Machine-learning estimates, not calculations

| Formula | Symmetry | System | Theory | Remark | Result |
|---|---|---|---|---|---|
| monoclinic zirconium dioxide | P2_1/c, No. 14 | rhenium–nitrogen complex (Re_Zr–N_O) | surrogate HSE06 | shallow levels aren't counted | (1−/0) charge transition level above the VBM 4.12 eV |
| α-aluminum oxide | - | oxygen–tin complex (O_i–Sn_Al) | ML-estimated HSE06 | shallow levels aren't counted | (1+/2+) charge transition level above the VBM 0.89 eV |